Estimates, from a fitted model

As a reference point, K3Te0.99Os0.01F (Pm-3m, cubic) has an ML-estimated a lattice parameter of 5.053 Å.
As a reference point, AuCsC2N2 (R-3, rhombohedral) has an ML-estimated a lattice parameter of 7.35 Å.
As a reference point, niobium zirconium aluminum carbide (Nb1.9Zr0.1AlC) (P63/mmc, hexagonal) has an ML-estimated a lattice parameter of 3.178 Å.
As a reference point, lithium lutetium sulfide (LiLuS2) (R-3m, rhombohedral) has an ML-estimated a lattice parameter of 4.076 Å.